{"compound": "Li4Tl4PdO6", "space_group": "P-1, No. 2", "system": "at a temperature of 300 K", "method": "ML-r²SCAN", "monoisotopic lattice thermal conductivity [W/m-K]": 1.01}
{"compound": "CaSn2S4", "space_group": "Pca21, No. 29", "system": "at a temperature of 300 K", "method": "ML-r²SCAN", "monoisotopic lattice thermal conductivity [W/m-K]": 1.24}
{"compound": "Ag2ZnGeSe4", "space_group": "I-4", "system": "at 300 K", "method": "ML-r²SCAN", "monoisotopic lattice thermal conductivity [W/m-K]": 0.55}
{"compound": "SbMg2InO6", "space_group": "R3, No. 146", "system": "at a temperature of 300 K", "method": "ML-r²SCAN", "monoisotopic lattice thermal conductivity [W/m-K]": 11.5}
{"compound": "Ge2SiSb3", "space_group": "C2/m", "system": "at 300 K", "method": "ML-r²SCAN", "monoisotopic lattice thermal conductivity [W/m-K]": 8.9}
{"compound": "NbV3Ga3RhO16", "space_group": "P1", "system": "temperature: 300", "method": "ML-r²SCAN", "isotopically pure average lattice thermal conductivity at 300 K (r2SCAN, BTE) [W/m-K]": 4.4}
{"compound": "ZnGa2S4", "space_group": "I-43m", "method": "ML-r²SCAN", "isotopically pure average lattice thermal conductivity at 300 K (r2SCAN, BTE) [W/m-K]": 16.2}
{"compound": "FeGa2NbO8", "space_group": "C2/c, No. 15", "system": "at a temperature of 300 K", "method": "ML-r2SCAN+U", "monoisotopic lattice thermal conductivity [W/m-K]": 4.5}